At the ML-r2SCAN+rVV10 level, monolayer PdSe2/Zn(10-10) shows a unrelaxed work of separation of 0.54 J/m².

According to ML-r2SCAN+rVV10, monolayer SnO/NiSi2(110) has a unrelaxed work of separation of 0.92 J/m².

According to ML-r2SCAN+rVV10, monolayer Bi2Te3/Ta2Se has a unrelaxed work of separation of 0.30 J/m².

According to ML-r2SCAN+rVV10, monolayer InSe/Pb(111) has a unrelaxed work of separation of 0.35 J/m².

At the ML-r2SCAN+rVV10 level, monolayer GaS/PtTe shows a unrelaxed work of separation of 0.26 J/m².

At the ML-r2SCAN+rVV10 level, monolayer ZrNCl/Pd(100) shows a unrelaxed work of separation of 0.57 J/m².

According to ML-r2SCAN+rVV10, monolayer SnSe2/Bi(0001) has a unrelaxed work of separation of 0.37 J/m².

According to ML-r2SCAN+rVV10, monolayer PbI2 on Ga(010) has a unrelaxed work of separation of 0.22 J/m².

According to ML-r2SCAN+rVV10, monolayer arsenene/ZrN(100) has a unrelaxed work of separation of 1.34 J/m².

According to ML-r2SCAN+rVV10, monolayer α-In2Se3 (octahedral In down)/In(001) has a unrelaxed work of separation of 0.51 J/m².

According to ML-r2SCAN+rVV10, monolayer α-In2Se3 (tetrahedral In down) on Rh(100) has a unrelaxed work of separation of 3.16 J/m².

According to ML-r2SCAN+rVV10, monolayer ZrS3/Ti(0001) has a unrelaxed work of separation of 6.47 J/m².

At the ML-r2SCAN+rVV10 level, monolayer SnSe2/Pd(100) shows a unrelaxed work of separation of 2.59 J/m².

According to ML-r2SCAN+rVV10, monolayer PtS2 on HfN(100) has a unrelaxed work of separation of 2.63 J/m².

According to ML-r2SCAN+rVV10, monolayer SnO/Ta(111) has a unrelaxed work of separation of 2.27 J/m².

At the ML-r2SCAN+rVV10 level, monolayer α-In2Se3 (octahedral In down)/As(01-12) shows a unrelaxed work of separation of 0.35 J/m².